These calculated values have been blurred a little, so none is exact

Calculations on the (Y<sub>Zr</sub>–Si<sub>Zr</sub>) defect complex in monoclinic O<sub>2</sub>Zr with approximate DFT-HSE06 yield a transition level above valence band (0/-1) of 0.88 eV.